formula; theory; remark; W_sep [J/m²]
P-31c Ti3O(10-10) on P-62m Pd2Si(0001); ML-r²SCAN+rVV10; this method failed a lab check; 3.8
RuO2 (110) [P42/mnm] on top of AuBr (001) [P42/ncm]; ML-r²SCAN+rVV10; this method failed a lab check; 0.3
LiGa (111) [Fd-3m] on top of MoS2 (0001) [P63/mmc]; ML-r²SCAN+rVV10; this method failed a lab check; 0.6
P3121 GeO2(10-10) on P212121 GeF2(101); ML-r²SCAN+rVV10; this method failed a lab check; 1.5
Pm-3m YPt3(111) on P-4m2 AlInP2(100) [zincblende (110)]; ML-r²SCAN+rVV10; this method failed a lab check; 2.5
Fm-3m PbTe(100) on Pnma SnSi(210); ML-r²SCAN+rVV10; this method failed a lab check; 0.7
Pn-3m SiC2N4(110) on Pbam PbZrO3(100); ML-r²SCAN+rVV10; this method failed a lab check; 0.6
SrSb2O6 (10-12) [P-31m] on top of RuTe2 (100) [Pa-3], fit 2; ML-r²SCAN+rVV10; this method failed a lab check; 0.8
ZnGa2O4 (110) [Fd-3m] on top of La2O3 (0001) [P-3m1]; ML-r²SCAN+rVV10; this method failed a lab check; 1.6
Pnma LaAsTe(100) on Cmcm TlI(001); ML-r²SCAN+rVV10; this method failed a lab check; 0.7
Au (111) [Fm-3m] on top of W2B (211) [I4/mcm]; ML-r²SCAN+rVV10; this method failed a lab check; 3.2
Cs2PtC2 (10-10) [P-3m1] on top of SrY2O4 (100) [Pnma]; ML-r²SCAN+rVV10; this method failed a lab check; 0.6